Q: What does ML-r2SCAN give for the (100) surface of NaFeB₂O₅ [C2/m] (from the bulk band edges)?
A: The valence band maximum below the vacuum level is 6.28 eV.

Q: What does ML-r2SCAN give for BaLa₂ZnO₅ [Pnma]?
A: The hole effective mass is 1.42 mₑ.